a-Hf0.74Al0.26O0.59N0.85 by ML-r2SCAN+rVV10 (remark: a learned potential made the glass) => density 8.8 g/cm³
a-Si0.81W0.13K0.06O1.41N0.42 by ML-r2SCAN+rVV10 (remark: a learned potential made the glass) => density 3.2 g/cm³